| formula | theory | remark | interface separation energy [J/m²] |
|---|---|---|---|
| I4/mcm Mo5Ge3(100)/R-3c Al2O3(01-12) interface | ML-r2SCAN+rVV10 | this method failed a lab check | 1.36 |
| Pna21 ZnGeN2(100)/Pm-3m ScF3(100) interface, fit 2 | ML-r2SCAN+rVV10 | this method failed a lab check | 1.34 |
| Pm-3m KMgF3(100)/I-4 BPO4(100) interface | ML-r2SCAN+rVV10 | this method failed a lab check | 0.27 |
| I41/a CaWO4(001)/P42/mbc PdSe(001) interface | ML-r2SCAN+rVV10 | this method failed a lab check | 0.50 |